Task: estimate the ML-r²SCAN result for the Cr_In + In_Cr antisite pair in intermetallic Nb3Cr2In in P6_3/mmc (charge: 0).
Answer: swap energy ΔE_swap for two nearby atoms 0.61 eV

Task: estimate the ML-r²SCAN result for HfTaCo2 in Fm-3m.
Answer: rigidity modulus 84 GPa